* TaZnIn6Ag3Sn3 [P-3m1]: ML-DFT (r2SCAN) compression modulus 64 GPa
* Cs13Zn7Ge3H6IrPb3 [No. 15]: ML-r2SCANh ΔHf -0.23 eV atom⁻¹
* Zr5B4 [No. 187], neutral V_Zr defect, Zr-rich limit: ML-DFT (r2SCAN) formation energy E_f 3.32 eV
* Y7PTe5 [No. 12]: ML-DFT (r2SCAN) plasma frequency 2.14 eV
* LaY5Bi6 [No. 71]: ML-DFT (r2SCAN) compression modulus 56 GPa
* In in Cu at 450 K: ML-DFT (r2SCAN) free energy of solute segregation to grain boundaries -0.57 eV
* Na12(CN2)5 [No. 12]: ML-DFT (r2SCAN) shear modulus 19.5 GPa
* CaBiS2F [No. 129]: ML-r2SCAN and r2SCAN+rVV10 static dielectric constant ε0 95
* a-Si49C26O2H23 (at.%, mass density 2.116 g cm⁻³): ML-r2SCAN+rVV10 (remark: a learned potential made the glass) formation energy 0.07 eV atom⁻¹
* AcVO3 [No. 140], Ti_V defect, at the defect's most favorable μ limit: ML-r2SCAN with HSE06 band edges (remark: further charges may be stable) E_form (EF at midgap) -0.12 eV
* BeGeN2(001) surface [No. 115]: ML-DFT (r2SCAN) ionization potential (IP) 5.40 eV
* CsCl-type ZnRh: ML-DFT (r2SCAN) (remark: without LO-TO splitting) maximum zone-center phonon frequency (no LO-TO splitting) 202 cm⁻¹
* a-SiO2/a-HfO2 heterostructure with a ternary oxide interlayer of 50 cation% Nb and 50 cation% Sn: ML-DFT (r2SCAN) (remark: a learned potential made the glass; this method failed a lab check; the HfO2 is largely crystalline) threshold voltage shift ΔVth -0.159 V
* AgTe2 [No. 58]: ML-r2SCAN+rVV10 compression modulus 53 GPa
* RhGe(010) surface [No. 61]: an ML model of the study of adsorption in HSE06 (starting from r2SCAN's structures) hydrogen adsorption energy calculated with the HSE06 hybrid functional -0.24 eV
* DyB3O6 [No. 15]: ML-r2SCAN and HSE06 static dielectric constant ε0 8.3